# Neural-network predictions for real and hypothetical materials (not first-principles results)

ML-r2SCAN+U run on Sr2CrSbO6 [Fm-3m] finished: separation between the lowest conduction band and the next one of the same spin = 0.7 eV
ML-r2SCAN+U run on rhombohedral Cu3Zn(OH)6Br2 [R-3m] finished: separation between the lowest conduction band and the next one of the same spin = 0.0 eV
ML-r2SCAN+U+rVV10 run on FeGa6CrO12 [C2/c] finished: separation between the lowest conduction band and the next one of the same spin = 0.0 eV
ML-r2SCAN+U+rVV10 run on triclinic CaMn2Ag4Pb2F24 [P-1] finished: separation between the lowest conduction band and the next one of the same spin = 0.1 eV